ML-r²SCAN gives $\mathrm{v_{N}}^{0}$ in K$_{2}$SnN$_{2}$ [No. 164] (N-rich regime) a ΔE$_{f}$ of 0.99 eV.